Machine-learning estimates, not calculations

monoclinic HfO2, P on the Hf sublattice immediately neighbouring Na substituting for Hf
functional: ML-predicted HSE06
energy gain upon Na_Hf(0) + P_Hf(+1) → Na_Hf–P_Hf(+1): 1.19 eV